Estimates, from a fitted model

For each compound: ML-estimated band gap E_g [eV]; ML-estimated bulk modulus B [GPa]
PbGdCuS3: 1.75, 54
CsSnBr0.4Cl2.6: 2.57, 19.8
Ga2RbCs2SbTe6: 1.21, 14.2
PrCdO3: 3.38, 133
CsTiS2: 1.41, 34.1
ZnYbRbS3: 2.59, 35.1
SrCa2N2: 2.37, 69
CsSmCd0.97Zn0.03Se3: 2.46, 24.3
Rb2PrCu3S4: 1.89, 46.2
In5FePrO10: 2.29, 172
Zn0.78Hg0.22Se: 1.52, 60
ZrSr2O4: 5.24, 125
monoclinic Al0.8Ga1.2S3 (Cc): 3.36, 46.7
CuIn0.87Al0.13S2: 1.62, 71
Cu2SrGeO4: 2.26, 87
PrCo0.25Mg0.75AsO: 1.13, 83